Estimated by a model fitted to DFT

the cubic FeCo(110)/cubic Ti₃InN(110) interface was studied in ML-r2SCAN+rVV10, where its work of separation equals 4.61 J/m2.